Estimated by a model fitted to DFT

## diamond cubic Si (Fd-3m), Pd on Si's site next to interstitial Na
ML-HSE06 results
binding energy Eb (Pd_Si^{0} + Na_i^{+} → (Pd_Si-Na_i)^{+}, energy released on pairing): 0.24 eV

## monoclinic HfO2 (P21/c), Ba on Hf's site next to interstitial Ni
surrogate HSE06 results
remark: shallow levels aren't counted
ε(2+/+) − Ev: 0.88 eV

## θ-Al2O3 (C2/m, No. 12), B–Se complex (B_Al–Se_O)
ML-HSE06 results
remark: shallow levels aren't counted
ε(+/0) − Ev: 1.6 eV

## cubic SiC (F-43m, No. 216), migration of the Cl_C–V_C pair, 3C, q = +3
estimated HSE06 results
migration barrier: 4.91 eV